Machine-learning estimates, not calculations

At the ML-estimated HSE06 level, As on Al's site next to Ga on Al's site in zinc-blende AlAs shows a pair binding energy (As_Al(0) + Ga_Al(0) → As_Al–Ga_Al(0)) of 0.08 eV.
At the estimated DFT-HSE06 level, a defect pair of a substitutional vanadium dopant and a substitutional As dopant in diamond cubic Si shows a binding energy (positive if they attract) (As_Si(+1) + vanadium_Si(+1) → As_Si–vanadium_Si(+2)) of -0.2 eV.